Surrogate-model predictions

Q: What does surrogate r2SCAN+rVV10 give for Ta2AlC(0001) (P63/mmc) with a MoB2(10-14) (R-3m) overlayer?
A: The interfacial work of separation is 5.17 J m⁻².

Task: estimate the surrogate r2SCAN+rVV10 result for SrTiO3(110) (Pm-3m) with a Mg(10-11) (P63/mmc) overlayer (remark: this method failed a lab check: work of separation).
Answer: interfacial work of separation 1.18 J m⁻²

Q: What does surrogate r2SCAN+rVV10 give for PdGa(100) (P213) with a NiSb(10-10) (P63/mmc) overlayer?
A: The interfacial work of separation is 1.64 J m⁻².

Task: estimate the surrogate r2SCAN+rVV10 result for Re(0001) on a VSi-terminated V3Si(001) (A15 structure) substrate (remark: this method has passed no lab check, and failed one on pairs that react).
Answer: interfacial work of separation 5.53 J m⁻²